Ti2CN (Imma), (011) surface by an ML model of the study of adsorption in HSE06 (starting from r2SCAN's structures) -> E$_{ads}$ of OH (HSE06) -0.92 eV